According to ML-DFT (r2SCAN), the Mg2NaAsS4(110) surface (Pmn21, #31) has a valence band maximum below the vacuum level of 5.58 eV. According to ML-DFT (r2SCAN), a (010)-oriented surface of yttrium oxide (Y3O4) (C2/m, #12) has a valence band maximum below the vacuum level of 2.83 eV. According to ML-DFT (r2SCAN), the Sc2MgCaSi2N6(101) surface (P21, #4) has a valence band maximum below the vacuum level of 4.13 eV. At the ML-r²SCAN+rVV10 level, a (10-10)-oriented surface of titanium lead chloride (TiPbCl6) (R-3, #148) shows a valence band maximum below the vacuum level of 7.67 eV. According to ML-DFT (r2SCAN), the (0001) surface of KY(CO3)2 (R-3) has a valence band maximum below the vacuum level of 4.93 eV. At the ML-DFT (r2SCAN) level, the (010) surface of CsInGeO4 (Pmc21) shows a valence band maximum below the vacuum level of 4.66 eV. According to ML-r²SCAN+U+rVV10, the CuV2O6(010) surface (Pmn21, #31) has a valence band maximum below the vacuum level of 8.28 eV. At the ML-r²SCAN+rVV10 level, a (010)-oriented surface of lutetium zinc selenide (Lu2ZnSe4) (Pnma, #62) shows a valence band maximum below the vacuum level of 6.00 eV. According to ML-r²SCAN+rVV10, the C30H46(100) surface (P-1, #2) has a valence band maximum below the vacuum level of 4.48 eV. According to ML-DFT (r2SCAN), the (100) surface of CaCoO2 (Pna21) has a valence band maximum below the vacuum level of 3.19 eV. According to ML-DFT (r2SCAN), a (0001)-oriented surface of potassium scandium selenide (KScSe2) (P63/mmc, #194) has a valence band maximum below the vacuum level of 1.56 eV. At the ML-DFT (r2SCAN) level, a (100)-oriented surface of radium hafnium molybdenum oxide (RaHfMoO6) (I41/a, #88) shows a valence band maximum below the vacuum level of 6.80 eV. At the ML-r²SCAN+rVV10 level, the (0001) surface of Cs2Sr5F12 (R-3m) shows a valence band maximum below the vacuum level of 6.18 eV. According to ML-DFT (r2SCAN), the (102) surface of Sr2Si3O8 (P21/c) has a valence band maximum below the vacuum level of 5.04 eV. According to ML-r²SCAN+rVV10, the (100) surface of Mg2ZnSeS2 (Cmc21) has a valence band maximum below the vacuum level of 6.72 eV. According to ML-DFT (r2SCAN), a (102)-oriented surface of magnesium beryllium selenide (MgBeSe2) (I-42d, #122) has a valence band maximum below the vacuum level of 6.33 eV. At the ML-DFT (r2SCAN) level, the NaBaGeTaO6(110) surface (F-43m, #216) shows a valence band maximum below the vacuum level of 6.55 eV. At the ML-r²SCAN+rVV10 level, a (111)-oriented surface of strontium calcium manganese sulfide (SrCaMnS3) (Cmcm, #63) shows a valence band maximum below the vacuum level of 4.47 eV. According to ML-DFT (r2SCAN), the AgBSe2(110) surface (I-42d, #122) has a valence band maximum below the vacuum level of 5.60 eV. According to ML-DFT (r2SCAN), the AlCd2SbSe2(10-14) surface (R3m, #160) has a valence band maximum below the vacuum level of 5.32 eV. According to ML-r²SCAN+U, the (121) surface of EuCrO3 (Pnma) has a valence band maximum below the vacuum level of 5.21 eV. According to ML-r²SCAN+U, the VO7N2(102) surface (P4/ncc, #130) has a valence band maximum below the vacuum level of 7.28 eV. At the ML-r²SCAN+rVV10 level, the (11-20) surface of MgPtS3 (R-3) shows a valence band maximum below the vacuum level of 6.02 eV. At the ML-r²SCAN+U level, a (110)-oriented surface of iron tungsten fluoride (FeWF6) (P4122, #91) shows a valence band maximum below the vacuum level of 6.08 eV.